Estimated by a model fitted to DFT

* zinc-blende InP (space group F-43m), first-neighbour pair formed by an extra Cl atom between lattice sites and one Ga atom in place of a host P atom: estimated HSE06 (remark: shallow levels aren't counted) thermodynamic +1/0 level above the valence band 0.59 eV
* hafnon, HfSiO4, Sn on Si's site next to Y on Si's site: ML-HSE06 (remark: shallow levels aren't counted) transition level above valence band (-1/-2) 6.56 eV
* wurtzite GaN, Cl on the N sublattice and the W-on-Ga substitution side by side: ML-estimated HSE06 (remark: shallow levels aren't counted) (+4/+3) level measured from the valence band maximum 0.89 eV
* α-Al2O3 (space group R-3c), substitutional C on the O site next to the Be_i defect: ML-predicted HSE06 (remark: shallow levels aren't counted) thermodynamic charge transition level (0/-2) from the valence band 7.62 eV
* monoclinic ZrO2, Ba on Zr's site next to interstitial F: estimated HSE06 (remark: shallow levels aren't counted) 0/-1 ionization level above the VBM 0.97 eV
* zinc-blende GaP, Ag-on-Ga substitution with an extra Be atom between lattice sites as its nearest neighbour: estimated HSE06 (remark: shallow levels aren't counted) +1/0 thermodynamic level (from VBM) 0.02 eV
* diamond, Sn at a site normally held by C in the first coordination shell of an extra Cr atom between lattice sites: ML-HSE06 (remark: shallow levels aren't counted) ε(0/-1) − E_V 4.54 eV
* baddeleyite-type HfO2, Nb on Hf's site next to interstitial C: ML-estimated HSE06 (remark: shallow levels aren't counted) E(-2/-3) − E_VBM 5.04 eV
* MgO (space group Fm-3m), nearest-neighbour configuration of an extra Co atom between lattice sites and S substituting for O: ML-HSE06 (remark: shallow levels aren't counted) ε(+2/+1) − E_V 3.06 eV
* cubic Y2O3, nearest-neighbour configuration of a single Na interstitial and Zr on the Y sublattice: ML-predicted HSE06 (remark: shallow levels aren't counted) transition level above valence band (0/-1) 5.64 eV
* diamond cubic Si (space group Fd-3m), interstitial Cr next to interstitial Cr: surrogate HSE06 (remark: shallow levels aren't counted) +2/+1 ionization level above the VBM 0.51 eV
* 4H-SiC, F_C-O_C pair: ML-predicted HSE06 (remark: shallow levels aren't counted) transition level above valence band (0/-1) 2.87 eV
* Hf0.5Zr0.5O2 in hafnia's polar orthorhombic form, with Hf and Zr in alternate (001) planes, single Sc atom replacing Hf paired with substitutional Ga on the Zr site at nearest-neighbour distance: ML-HSE06 (remark: shallow levels aren't counted) ε(-2/-4) referenced to the valence band edge 5.47 eV
* alpha-quartz SiO2 (space group P3221), Be on Si's site next to interstitial H: estimated HSE06 (remark: shallow levels aren't counted) 0/-1 level, VBM-referenced 1.57 eV
* sphalerite (ZnS), nearest-neighbour pair of one F atom in place of a host S atom and Be at a site normally held by Zn: surrogate HSE06 (remark: shallow levels aren't counted) (+1/-1) level measured from the valence band maximum 2.76 eV
* tetragonal SrTiO3 (space group I4/mcm), nearest-neighbor pair of Ni replacing a Ti atom and Nb substituting for Ti: surrogate HSE06 (remark: shallow levels aren't counted) +1/0 thermodynamic level (from VBM) 0.94 eV
* bixbyite In2O3, 1NN complex of one F atom in place of a host O atom with an extra Cu atom between lattice sites: surrogate HSE06 (remark: shallow levels aren't counted) location of ε(+3/+2) above the valence band edge 1.03 eV
* β-Si3N4, complex of Ca occupying one Si site and C on the Si sublattice at nearest-neighbour separation: surrogate HSE06 (remark: shallow levels aren't counted) energy of the -2/-4 transition above the valence band top 5.1 eV
* wurtzite ZnO, extra Na atom between lattice sites paired with Cu substituting for Zn at nearest-neighbour distance: ML-HSE06 (remark: shallow levels aren't counted) transition level for +1/0 relative to the VBM 1.86 eV
* In0.5Ga0.5As, with In and Ga in alternate (001) planes (the real alloy is mostly random), single N atom replacing As directly beside the Mn-on-Ga substitution: ML-predicted HSE06 (remark: shallow levels aren't counted) 0/-1 level, VBM-referenced 0.14 eV
* rutile TiO2, Y substituting for Ti and Re substituting for Ti on neighbouring sites: estimated HSE06 (remark: shallow levels aren't counted) energy of the +1/0 transition above the valence band top 2.53 eV
* 2H-WS2 (space group P63/mmc), nearest-neighbour configuration of a single Ba atom replacing W and the W-on-S substitution: estimated HSE06 (remark: shallow levels aren't counted) (-1/-2) level measured from the valence band maximum 0.91 eV
* α-quartz GeO2 (space group P3121), substitutional Na on the Ge sublattice next to a Ge atom at an interstitial site: estimated HSE06 (remark: shallow levels aren't counted) transition level above valence band (-2/-3) 5.44 eV
* bulk 2H-MoS2, P replacing a Mo atom beside Hf on the Mo site: surrogate HSE06 (remark: shallow levels aren't counted) transition level above valence band (-2/-3) 1.18 eV